Estimates, from a fitted model

For each compound: ML-estimated atomic volume [Å^3]; ML-estimated thermal conductivity [W/(m K)]; ML-estimated hardness [GPa]; ML-estimated formation enthalpy per atom [eV/atom]
LaH7V0.05P1.95O10: 10.6 1.94 2.6 -2.0
Nd3Si2Br3O7: 17.0 1.95 4.4 -3.2
BiHo2Ge2 [P4/mbm]: 24 10.1 2.8 -0.8
Al2NiH12C6Br2N4: 12.5 2.42 2.0 -0.33
Mg3AsClO4: 14.1 2.78 4.3 -2.5
Ni2Ga3Eu: 16.7 18.0 5.2 -0.56
C18F16O4S2: 12.8 1.70 1.7 -0.9
Zn3Tl2Te4 [Ibam]: 29 0.76 1.0 -0.45
Cu6In2Be3Ge6Se24: 23 1.48 3.0 -0.46
Sn3Rb2P3: 30 1.80 2.3 -0.40
CeMn1.92Cu0.08Si2: 17.1 6.1 5.9 -0.59
Ni3FeO: 10.9 12.7 3.6 -0.48
SnK2F6 [P42/mnm]: 15.6 2.85 1.0 -3.0
Fe2H13I6N7OF5: 15.8 1.15 1.0 -0.60
CaCu12Si2: 12.9 53 7.5 -0.14
Cs4In2Ag2GeF16: 18.0 0.66 1.9 -2.6
Pr2Ni2In: 22 14.5 3.8 -0.43
Pt2Dy2Mg: 21 18.5 4.5 -1.0
Mo10SrO15 [Cmce]: 11.6 4.71 12 -2.0
La5Ti2Ag0.8Li0.2S5O7: 17.7 1.70 5.1 -3.0
TiRbH2NF4 [C2/c]: 13.6 1.22 2.1 -2.4
Os3Cs2S2Se8O8: 23 1.47 2.4 -0.8
Eu3BP3: 24 2.22 4.3 -1.2
MgLi2Ge3O8 [P4332]: 10.1 4.49 9 -2.3
TiCa2O3F2: 12.9 3.05 4.5 -3.7
Rb2EuZrW3O13: 15.2 1.79 5.4 -2.7
IrPSm: 18.8 6.5 6.8 -1.2
TiAg2Rb2O4: 18.9 0.90 2.7 -1.8
ZnHf3H8IN: 12.5 2.22 4.1 -0.62
InBa3N3: 24 1.46 3.1 -0.63
Ce0.68Lu0.32O1.875: 13.3 6.5 9 -3.8
SmEu4Ge3SbSe13: 27 0.73 2.0 -1.3